Estimated by a model fitted to DFT

According to ML-estimated r2SCAN+rVV10, hexagonal WN(0001) on top of orthorhombic Ta5B6(010) has a work of interfacial separation of 6.78 J/m².
At the ML-estimated r2SCAN+rVV10 level, trigonal Sb2Te(0001) on top of hexagonal K3As(10-10) (remark: this method failed a lab check: work of separation) shows a work of interfacial separation of 0.39 J/m².
According to ML-estimated r2SCAN+rVV10, SnSe(100) (Pnma) on top of cubic CuI(110) has a work of interfacial separation of 0.24 J/m².
At the ML-estimated r2SCAN+rVV10 level, monoclinic SrGeO3(10-1) on top of tetragonal K2PdCl4(001) shows a work of interfacial separation of 0.42 J/m².
According to ML-estimated r2SCAN+rVV10, P63/mmc ScAl3C3(0001) on Fm-3m Li2S(111) has a work of interfacial separation of 1.77 J/m².
At the ML-estimated r2SCAN+rVV10 level, D03 Fe3Si(100) on top of cubic Si(111) (remark: this method failed a lab check: work of separation) shows a work of interfacial separation of 3.41 J/m².
At the ML-estimated r2SCAN+rVV10 level, orthorhombic Pb3O4(100) on top of cubic C(110) shows a work of interfacial separation of 2.2 J/m².
At the ML-estimated r2SCAN+rVV10 level, rhombohedral AlF3(0001) on top of α-Cr2O3(0001) shows a work of interfacial separation of 1 J/m².
At the ML-estimated r2SCAN+rVV10 level, hexagonal Hf5Ge3(10-10) on top of hexagonal Ta2GaC(0001) shows a work of interfacial separation of 4.49 J/m².
At the ML-estimated r2SCAN+rVV10 level, cubic LaRu2(111) on top of cubic RbF(100) (remark: this method failed a lab check: work of separation) shows a work of interfacial separation of 0.56 J/m².
According to ML-estimated r2SCAN+rVV10, cubic NaCl(110) on top of cubic Na2S(110) has a work of interfacial separation of 0.45 J/m².
At the ML-estimated r2SCAN+rVV10 level, orthorhombic perovskite NaMgF3(001) on top of tetragonal Ga2AsP(112) [zincblende (110)] shows a work of interfacial separation of 0.84 J/m².